Estimates from a network trained on simulations for real and hypothetical materials.

amorphous aluminum silicon boron hafnium oxynitride (Al0.79Si0.09B0.07Hf0.05O1.221N0.233)
functional: ML-r2SCAN+rVV10
remark: a learned potential made the glass
material density: 3.46 g/cm³